Surrogate-model predictions for possibly hypothetical materials

We ran ML-r²SCAN+rVV10 and r²SCAN on Si₇Te₁₀ (R32) and found that its maximum k_t² is 0.01 %.